# Estimates from a network trained on simulations for materials that may not exist

With ML-r2SCAN+rVV10 and r2SCAN, we obtain for NbCu3Te2Se2 [No. 35] a largest longitudinal piezoelectric modulus d of 3.5 pC/N.

Calculations on Ba6S5F [No. 12] with ML-r2SCAN+rVV10 yield a plasma frequency along the direction where it is highest of 2.56 eV.

Calculations on V_O^{×} in YCdLiO3 [No. 174] with ML-r2SCAN+U yield a M_tot(with vacancy) − M_tot(pristine) of 0.001 μ_B.

With ML-r2SCAN, we obtain for AuCu12W3 [No. 123] a largest sphere-integrated spin magnetic moment of 0.51 μ_B.

Calculations on Ce3Fe2Ge6Ir5 [No. 156] with ML-r2SCAN yield a maximum local magnetic moment of 2.96 μ_B.

With ML-r2SCAN+rVV10, we obtain for amorphous Al0.61Si0.3Ca0.09O1.6 (remark: a learned potential made the glass) an avg. bond length of 1.828 angstrom.

With ML-r2SCAN, we obtain for Ba2GeIn2 [No. 12] a −ε′/ε″ (633 nm) of 0.01.

With ML-r2SCAN, we obtain for Nb3C4 [No. 12] a DOS at EF of 0.263 per eV per atom.

Calculations on AuPt2Mg6 [No. 164] with ML-r2SCAN yield a density of electronic states at εF of 0.336 per eV per atom.

Calculations on HfTi2Be10Cr4 [P4mm] with ML-r2SCAN yield an unscreened Drude ħω_p of 2.45 eV.

With ML-r2SCAN, we obtain for Pt20Cu21La15Ba14 [No. 12] a square root of the mean-square Fermi velocity of 2.99 ×10⁵ m/s.

With ML-r2SCAN+rVV10, we obtain for amorphous hafnium zirconium aluminum oxynitride (Zr/(Hf+Zr+Al) = 0.22, Al/(Hf+Zr+Al) = 0.18, N/(N+O) = 0.11) (remark: a learned potential made the glass) an average number of nearest neighbors per cation of 6.03.